RuGa2Sn (Cmcm) by ML-r2SCAN => Debye velocity 2.78 km/s
AlY3Ag2 (Pmc2_1) by ML-r2SCAN => imaginary dielectric function ε_2 (interband only) at 3 eV 9.3
Tl3H6BrCl2 (R-3m) by ML-r²SCAN with spin–orbit coupling => conduction-band spin splitting 0.0 meV
Na4Fe2O5 (P21/c) by ML-r²SCAN+U => phonon free energy at 200 K 44.3 meV atom⁻¹
Cu6PtSi (Pm-3) by ML-r2SCAN => DOS(E_F) 0.301 per eV per atom
AlGaSb (Al content 81.25%)/InAlSb (In content 50%) heterojunction, (001) orientation, at the in-plane lattice constant of InP by ML-HSE06 with spin–orbit coupling => estimated band gap of Al0.8125Ga0.1875Sb 1.07 eV
C4H5CuN2S3 (P21/c) by ML-r²SCAN with spin–orbit coupling => band gap E_g including spin-orbit coupling (r2SCAN) 1.95 eV
Sr2MgSb8 (P4/mmm) by ML-r2SCAN => plasmonic quality factor −ε_1/ε_2 at 633 nm 1.12